Surrogate-model predictions

| crystal | functional | work of separation W$_{sep}$ [J m⁻²] |
|---|---|---|
| Pm-3m KZnF3(100) on Fm-3m PbSe(100) | ML-r2SCAN+rVV10 | 0.47 |